A fitted model's guesses:

We ran ML-r²SCAN+rVV10 on the Si-terminated La2SiO5 (010)–Mo (110) interface (remark: this method failed a lab check) and found that its separation work is 1.30 J m⁻².
When SnIn6Cl8 in Ibca, #73 is calculated with ML-hybrid DFT (HSE06), the estimated electronic band gap is 2.26 eV.
We ran ML-r²SCAN+U on the (11-20) surface of KMnF3 in R3c and found that its ionization energy is 5.74 eV.
When hexagonal BaAl2O4 (0001) covered by cubic Au (110) is calculated with ML-r²SCAN+rVV10 with HSE06 band edges (remark: this method failed a lab check), the n-SBH is 2.69 eV.
When crystalline Cr3Ti on ZrO2 is calculated with ML-DFT (r2SCAN) (remark: a learned potential made the glass; this method failed a lab check), the effective work function is 3.72 eV.
When a SiGe (Ge fraction 0.0625)/Ge heterostructure, coherently strained to (001)-oriented Si0.8125Ge0.1875 is calculated with ML-HSE06 with spin–orbit coupling (remark: this method failed a lab check), the valence band offset (Si0.9375Ge0.0625 relative to Ge) is -0.94 eV.
We ran ML-RPBE on the (001) surface of Pt2AgIr in P4/mmm and found that its DFT-RPBE adsorption energy E_ads of O is 1.93 eV.
When the Sr_i defect in La2SrTe4 in I-42d, #122 is calculated with ML-hybrid DFT (HSE06) (remark: further charges may be stable), the (+/0) CTL above the VBM is 1.87 eV.